Calculated results with some random noise added

* HfZrO4 (space group Pc), migration of interstitial Cr, ordered ferroelectric, charge +3, unpaired electrons: 3: approximate r2SCAN hopping barrier for long-range diffusion (along [1 0 0]) 3.25 eV
* A-type La2O3, vacancy left by a missing O atom with an extra H atom between lattice sites as its nearest neighbour: approximate HSE06 binding energy evaluated at the host's own trapped hole's level -0.13 eV
* quartz-type GeO2, nearest-neighbour configuration of Y substituting for Ge and N at a site normally held by O: approximate HSE06 (remark: N_O–Y_Ge can rearrange into a lower defect; Y_Ge can rearrange into a lower defect) binding energy (positive if they attract) (N_O(-1) + Y_Ge(-1) → N_O–Y_Ge(-2)) -0.27 eV
* monoclinic HfO2, complex of fluorine in place of one oxygen atom and yttrium at a hafnium site: approximate HSE06 pair binding energy at total charge -1 0.37 eV
* α-Al2O3, single H interstitial as a nearest neighbour of C at a site normally held by Al: approximate HSE06 (remark: C_Al–H_i(+2) may not be converged) position of the +2/0 level above the VBM 3.21 eV
* diamond, one B atom in place of a host C atom adjacent to the H interstitial: approximate HSE06 association energy for B_C(-1) + H_i(-1) → B_C–H_i(-2) -0.91 eV
* alpha-quartz SiO2 (space group P3221), complex of a carbon atom occupying a silicon site and an O_i interstitial: approximate HSE06 (remark: C_Si–O_i(-2) is lower with its parts further apart) (0/-2) level measured from the valence band maximum 4.84 eV
* bulk 2H-WS2, +1 state of In in interstitial configuration: approximate HSE06 (remark: r2SCAN's barrier changed by -0.28 eV from the smaller supercell to the larger, so it may not be converged in the cell's size) migration barrier (within the (0 0 1) plane) 1.43 eV
* SiC, Zn atom at an interstitial site carrying total charge +2, 3C: approximate r2SCAN rate-limiting migration barrier (in all three dimensions) 2.18 eV
* garnet Y3Al5O12, interstitial Li atoms with charge +1: approximate HSE06 hopping barrier for long-range diffusion (in all three dimensions) 0.43 eV
* Si-I, nearest-neighbour configuration of substitutional Ge on the Si site and As substituting for Si: approximate HSE06 binding energy at E_F = the conduction band's bottom -0.18 eV
* wurtzite GaN, Ge-on-Ga substitution directly beside the Mn_Ga substitutional defect: approximate HSE06 complex binding energy for total charge +1 -0.21 eV